Estimates, from a fitted model

# ML-estimated thermal conductivity [W/(m K)]; ML-estimated incompressibility [GPa]
Rb2TbAg2S9 0.61 26.4
Sc0.98Yb0.02BO3 20.5 168
Ca2Ti7O16 2.24 167
platinum monobromide 9.4 29.7
Sr2Eu(BO3)2Br 2.96 79
ZrSc4O8 4.03 177
Ag3AsSe4 0.371 39.3
InC 29.5 98